Machine-learning estimates:

When Ba<sub>2</sub>Rh<sub>2</sub>Ga<sub>3</sub>Sn in Cm is calculated with ML-r²SCAN, the real part of the dielectric function at 633 nm is -4.2.
When ScAl<sub>2</sub>Ga in Cmcm is calculated with ML-r²SCAN, the ħω_p,min is 4.13 eV.
When La<sub>2</sub>NbCo<sub>2</sub>Cu<sub>5</sub>Sn in P-6c2 is calculated with ML-r²SCAN, the root-mean-square Fermi velocity is 2.42 ×10⁵ m/s.
We ran ML-r²SCAN and r²SCAN+rVV10 on Li3LaSe3 in R-3 and found that its refractive index is 2.21.
We ran ML-r²SCAN + spin-orbit coupling on CsMg<sub>2</sub>Zr<sub>2</sub>TlF<sub>14</sub> in Cmcm and found that its valence-band spin splitting is 0.00 meV.
We ran ML-r²SCAN shifted to the HSE06 gap on MgBeSe<sub>2</sub> in P3m1 and found that its Abbe number is 19.2.
When the (100) Sr<sub>2</sub>Al<sub>2</sub>O<sub>5</sub> surface in P2<sub>1</sub>/c is calculated with ML-r²SCAN, the scalar surface stress ½ Tr f (positive if tensile) is 0.33 N/m.
We ran ML-r²SCAN on AgLi<sub>2</sub>Ga in Imm2 and found that its reflectance (λ = 550 nm) is 65.5 %.